Estimates from a network trained on simulations for known or invented materials (not simulated directly).

[ML-r2SCAN+rVV10 with HSE06 band edges] Cd(0001) on Li3PO4(010) (lithiophosphate structure): electron barrier = 4.28 eV
[ML-DFT (r2SCAN)] tetragonal Pt2Al3(001) surface [#139]: surface energy = 1.26 J/m2
[ML-DFT (r2SCAN)] Ba2Y2AlGa2Ag3S11 [P-1]: static dielectric constant = 13.5
[ML-RPBE] cubic GaNi3(111) surface [#221]: adsorption energy of N by RPBE = 0.20 eV
[ML-HSE06+SOC] indium arsenide–Al0.5625Ga0.4375As0.375Sb0.625 heterointerface (substrate: Al0.8125Ga0.1875Sb(001)) (remark: this method failed a lab check): hole barrier from the first layer into the second = -0.25 eV
[ML-r2SCAN+rVV10 with HSE06 band edges] antimony telluride (0001) [R-3m]/zinc telluride (110) [F-43m] interface: valence offset (film less substrate) = 0.49 eV
[ML-DFT (r2SCAN)] Rh3Te2 contact on silicon(111), with Pt segregated at the interface: interface energy = -1.17 J/m²
[ML-HSE06+D3] CsSi3P2 [Fdd2]: estimated band gap = 1.26 eV
[ML-r2SCAN, quasi-harmonic to first order] Hf2Ti2Al3 [P6/mmm]: mean linear thermal expansion at 300 K by r2SCAN = 8.0 10⁻⁶/K
[ML-DFT (r2SCAN)] rhombohedral Ca2TiO4(21-31) surface [#148], from the bulk band edges: ionization energy = 5.55 eV
[ML-DFT (r2SCAN)] Lu2Ga3Zn8Al6 [R-3m]: shear modulus = 42.8 GPa
[ML-r2SCAN+rVV10 with HSE06 band edges] single-layer WSSe (S side down)/rhodium(110) (remark: this method failed a lab check): electron barrier = 0.77 eV
[ML-r2SCAN+rVV10] copper(111)–lanthanum scandate (010) (orthorhombic perovskite type) interface (remark: this method failed a lab check): work of separation = 1.24 J/m²
[ML-HSE06+SOC] Si0.25Ge0.71875Sn0.03125/Si0.1875Ge0.8125 on Ge(110) (remark: this method failed a lab check): hole barrier from the first layer into the second = -0.02 eV
[ML-r2SCAN+rVV10] amorphous Si47Ca37Ge16 oxide (remark: a learned potential made the glass): density = 3.00 g/cm³
[ML-r2SCAN+rVV10] AlO(NO3) [Pca21]: bulk modulus = 19.2 GPa